Machine-learning estimates, not calculations

With surrogate r2SCAN+rVV10, we obtain for NaTl-type LiGa(111) on top of trigonal CaI₂(0001) (remark: this method failed a lab check: work of separation) a work of separation of 0.23 J/m².
With surrogate r2SCAN+rVV10, we obtain for F-43m InP(110) on P21/c SrBiO3(10-1) a work of separation of 1.95 J/m².
With surrogate r2SCAN+rVV10, we obtain for C15 YPt₂(111) on top of rhombohedral Al₂O₃(0001) (remark: this method failed a lab check: work of separation) a work of separation of 2.74 J/m².
With surrogate r2SCAN+rVV10, we obtain for rhombohedral Pd₂₀Te₇(112̄0) on top of hexagonal Hf(101̄0) a work of separation of 4.24 J/m².
With surrogate r2SCAN+rVV10, we obtain for cubic LaPb₃(110) on top of rhombohedral NiS(022̄1) a work of separation of 1.87 J/m².
With surrogate r2SCAN+rVV10, we obtain for the CuPd(110)/TiAl-ended Ti₃AlN(111) (antiperovskite structure) interface (remark: this method has passed no lab check, and failed one on pairs that react) a work of separation of 4.42 J/m².
With surrogate r2SCAN+rVV10, we obtain for tetragonal W₂B(001) on top of tetragonal ZnGeAs₂(100) (remark: this method failed a lab check: work of separation) a work of separation of 3.21 J/m².
Calculations on orthorhombic Ta₅B₆(010) on top of orthorhombic Co₂Si(001) with surrogate r2SCAN+rVV10 yield a work of separation of 4.95 J/m².
With surrogate r2SCAN+rVV10, we obtain for rhombohedral Ti₂O₃(0001) on top of hexagonal Li₃As(101̄0) (remark: this method failed a lab check: work of separation) a work of separation of 1.41 J/m².
With surrogate r2SCAN+rVV10, we obtain for Fm-3m La(111) on P63/mmc Li3P(0001) (remark: this method failed a lab check: work of separation) a work of separation of 1.01 J/m².
With surrogate r2SCAN+rVV10, we obtain for rock-salt ThSe(100) on top of hexagonal WC(101̄0) a work of separation of 3.7 J/m².
Calculations on P63/mmc Tc(10-10) on I41/amd Mo2N(001) with surrogate r2SCAN+rVV10 yield a work of separation of 4.26 J/m².